| formula | space group | case | method | remark | result |
|---|---|---|---|---|---|
| TaN(101̄1) [P6̄2m] with a Cu₃Al(021) overlayer | - | - | ML-r²SCAN+rVV10 | this method failed a lab check | work per unit area to separate the interface into two free surfaces 2.62 J/m² |
| monolayer WSi2N4 on Cu(110) | - | - | ML-r²SCAN+rVV10 | - | work per unit area to rigidly separate the interface 0.51 J/m² |
| AlCuP₂S₆ | R3 | (21̄1̄3) surface | ML-r2SCAN | - | ionization potential (IP) 6.01 eV |
| TiSrSb₂P₂O₁₁ | P1 | vanadium replacing titanium | ML-HSE06 | further charges may be stable | (−1/0) CTL above the VBM 1.90 eV |